Estimated by a model fitted to DFT

ML-r²SCAN+rVV10 predicts that a film of thorium mononitride (100) on titanium disilicide (111) (Fddd) has a work of separation per unit area of 2.08 J m⁻².
ML-r²SCAN+rVV10 predicts that R-3m Sb(0001) on Cmcm HfSi2(001) has a work of separation per unit area of 0.77 J m⁻².